# Approximate values from a learned model for real and hypothetical materials

Task: estimate the ML-r2SCAN+rVV10 result for amorphous strontium yttrium oxide (Y/(Sr+Y) = 0.31) (remark: a learned potential made the glass).
Answer: formation energy -3.20 eV/atom